Estimates for ideal, clean interfaces

Formula  Method  Remark  Work of separation W_sep [J/m^2]
titanium ditelluride (0001) (P-3m1)/zirconium monotelluride (10-10) (P-6m2) interface  ML-r²SCAN+rVV10  -  0.28
P21/m MoTe2(001) on Pm-3n Nb3Pt(111)  ML-r²SCAN+rVV10  -  2.43
CuAu (110) (P4/mmm)/Gd2BiO2 (001) (I4/mmm) interface  ML-r²SCAN+rVV10  -  2.57
Zr5Te4 (110) (I4/m)/ruthenium dioxide (110) (P4_2/mnm) interface  ML-r²SCAN+rVV10  -  2.41
I4/mcm Hf2Ge(101) on I4/mmm In(101)  ML-r²SCAN+rVV10  -  2.08
trivanadium silicide (110) (Pm-3n)/titanium carbide (100) (Fm-3m) interface  ML-r²SCAN+rVV10  -  3.84
Fm-3m Li2S(111) on P63/mmc MoS2(0001)  ML-r²SCAN+rVV10  -  0.28
Pm-3m Cu3Au(110) on I4/mcm Cr5B3(101)  ML-r²SCAN+rVV10  -  3.89
Im-3m W(100) on Pm-3m YPd3(100)  ML-r²SCAN+rVV10  -  4.6
mercuric fluoride (110) (Fm-3m)/scandium fluoride (100) (Pm-3m) interface  ML-r²SCAN+rVV10  -  0.86
Fm-3m CaF2(111) on R-3 BiI3(0001)  ML-r²SCAN+rVV10  -  0.21
nickel ferrite (100) (Imma) [spinel (110)]/lead titanate (100) (P4mm) interface  ML-r²SCAN+rVV10  -  1.53
I41md NbP(103) on P63/mmc Cr2AlC(0001)  ML-r²SCAN+rVV10  -  4.36
scandium monosulfide (100) (Fm-3m)/LaMg3 (100) (Fm-3m) interface  ML-r²SCAN+rVV10  -  1.16
ZrIr3 (111) (Pm-3m)/SrZn2As2 (0001) (P-3m1) interface  ML-r²SCAN+rVV10  this method failed a lab check: work of separation  2.34
zinc indium telluride (001) (I-4)/cesium hydride (100) (Fm-3m) interface  ML-r²SCAN+rVV10  -  0.64
TmIn3 (111) (Pm-3m)/TiRe (100) (Pm-3m) interface  ML-r²SCAN+rVV10  -  3.38
YGe3 (010) (Cmcm)/VRh3 (111) (Pm-3m) interface  ML-r²SCAN+rVV10  -  4.09
P63/mmc Ta2GaC(0001) on Fm-3m BaO(100)  ML-r²SCAN+rVV10  this method failed a lab check: work of separation  1.3
C2/m Pt3Si(10-1) on P63/mmc Ta4AlC3(0001)  ML-r²SCAN+rVV10  -  4.56
TiTc (110) (Pm-3m)/disilicon dinitride oxide (110) (Cmc2_1) interface  ML-r²SCAN+rVV10  this method failed a lab check: work of separation  2.41
tantalum phosphide (101) (I4_1md)/zinc pyrovanadate (110) (C2/m) interface  ML-r²SCAN+rVV10  this method failed a lab check: work of separation  1.69
Pbcn AlTaO4(010) on F-43m AgI(100)  ML-r²SCAN+rVV10  -  0.45
LaCuO3 (01-12) (R-3c)/platinum manganese (001) (P4/mmm) interface  ML-r²SCAN+rVV10  -  5.68